In place of calculations or measurements, all entries below give a machine-learned model's estimate of what the named method would yield. Some random noise has been added.

Note that the ML-estimated DFT (r2SCAN) dopant segregation energy for substitutional zinc on the Si site at the buried interface of Mo3Ge-covered SiGe(110) (remark: an idealized interface) is about -1.41 eV.
ML-estimated DFT (r2SCAN) puts the segregation energy per atom (most stable interface position minus a position inside the semiconductor) for an interstitial niobium atom in the interfacial region of PdGa5/Si(110) (remark: an idealized interface) at -1.92 eV.
Estimated dopant segregation energy (positive if the dopant prefers the semiconductor interior to every interface site) for carbon substituting for Si at the boundary between Si(110) and a film of PtTe2 (remark: an idealized interface) (ML-estimated DFT (r2SCAN)): 0.10 eV.
This section concerns the Al_i defect placed at the Ta0.7La0.3O2.2-on-Si(001) interface (remark: an idealized interface; a learned potential made the glass), whose minimum segregation energy (interface minus semiconductor interior, at the most favourable site) in ML-estimated DFT (r2SCAN) is about -2.9 eV.
